Within ML-DFT-r2SCAN, CuGd2O14S2W2 (#2) (remark: without LO-TO splitting) is found to have a highest phonon wavenumber at q = 0 (without LO–TO splitting) of 1150 cm⁻¹. FeO6PoSr (#5) was studied in ML-r²SCAN+U (remark: without LO-TO splitting), where its highest phonon wavenumber at q = 0 (without LO–TO splitting) equals 655 cm⁻¹. Within ML-r²SCAN+rVV10, Sb2Si (#62) (remark: without LO-TO splitting) is found to have a highest phonon wavenumber at q = 0 (without LO–TO splitting) of 392 cm⁻¹. Within ML-DFT-r2SCAN, Ni2Sr (#227) (remark: without LO-TO splitting) is found to have a highest phonon wavenumber at q = 0 (without LO–TO splitting) of 226 cm⁻¹. Within ML-DFT-r2SCAN, Ag3ClO4S (#215) (remark: without LO-TO splitting) is found to have a highest phonon wavenumber at q = 0 (without LO–TO splitting) of 1059 cm⁻¹. Ca2NiO6Pa (#12) was studied in ML-r²SCAN+U (remark: without LO-TO splitting), where its highest phonon wavenumber at q = 0 (without LO–TO splitting) equals 717 cm⁻¹. Within ML-DFT-r2SCAN, YCu7O12 (Im-3) (remark: without LO-TO splitting) is found to have a highest phonon wavenumber at q = 0 (without LO–TO splitting) of 611 cm⁻¹. InS4SbTe (#1) was studied in ML-DFT-r2SCAN (remark: without LO-TO splitting), where its highest phonon wavenumber at q = 0 (without LO–TO splitting) equals 351 cm⁻¹. Se7SrY2Zr (#66) was studied in ML-r²SCAN+rVV10 (remark: without LO-TO splitting), where its highest phonon wavenumber at q = 0 (without LO–TO splitting) equals 261 cm⁻¹. Within ML-DFT-r2SCAN, Ag3CuF9Ni2 (#14) (remark: without LO-TO splitting) is found to have a highest phonon wavenumber at q = 0 (without LO–TO splitting) of 510 cm⁻¹. Within ML-DFT-r2SCAN, Ti2VC2 (R-3c) (remark: without LO-TO splitting) is found to have a highest phonon wavenumber at q = 0 (without LO–TO splitting) of 714 cm⁻¹. Within ML-r²SCAN+rVV10, Sr(H2SeO4)2(HSeO4)2 (P-1) (remark: without LO-TO splitting) is found to have a highest phonon wavenumber at q = 0 (without LO–TO splitting) of 3596 cm⁻¹. GeN4SiZn2 (#4) was studied in ML-DFT-r2SCAN (remark: without LO-TO splitting), where its highest phonon wavenumber at q = 0 (without LO–TO splitting) equals 867 cm⁻¹. Within ML-PBE0, Ca3Ir3O15Ti2Zr (#15) (remark: without LO-TO splitting) is found to have a highest phonon wavenumber at q = 0 (without LO–TO splitting) of 758 cm⁻¹. Within ML-r²SCAN+rVV10, Cu2S2Se2SiZn (#5) (remark: without LO-TO splitting) is found to have a highest phonon wavenumber at q = 0 (without LO–TO splitting) of 483 cm⁻¹. CdMn4O12Sr3 (#164) was studied in ML-r²SCAN+U (remark: without LO-TO splitting), where its highest phonon wavenumber at q = 0 (without LO–TO splitting) equals 766 cm⁻¹. Sb2SiZn (#122) was studied in ML-r²SCAN+rVV10 (remark: without LO-TO splitting), where its highest phonon wavenumber at q = 0 (without LO–TO splitting) equals 353 cm⁻¹. CsPa(AsO4)2 (P-3m1) was studied in ML-DFT-r2SCAN (remark: without LO-TO splitting), where its highest phonon wavenumber at q = 0 (without LO–TO splitting) equals 1021 cm⁻¹. Within ML-r²SCAN+U, MoO8P2Sr (#2) (remark: without LO-TO splitting) is found to have a highest phonon wavenumber at q = 0 (without LO–TO splitting) of 1183 cm⁻¹. Al2CsO6Ta (#31) was studied in ML-DFT-r2SCAN (remark: without LO-TO splitting), where its highest phonon wavenumber at q = 0 (without LO–TO splitting) equals 995 cm⁻¹. Hf2N2S (#194) was studied in ML-DFT-r2SCAN (remark: without LO-TO splitting), where its highest phonon wavenumber at q = 0 (without LO–TO splitting) equals 662 cm⁻¹. CeMgMn2MoClO8 (I41md) was studied in ML-DFT-r2SCAN (remark: without LO-TO splitting), where its highest phonon wavenumber at q = 0 (without LO–TO splitting) equals 813 cm⁻¹. CrO6TaTi (#35) was studied in ML-r²SCAN+U (remark: without LO-TO splitting), where its highest phonon wavenumber at q = 0 (without LO–TO splitting) equals 839 cm⁻¹. Sr2Ca2Mg3WO10 (P-1) was studied in ML-DFT-r2SCAN (remark: without LO-TO splitting), where its highest phonon wavenumber at q = 0 (without LO–TO splitting) equals 776 cm⁻¹.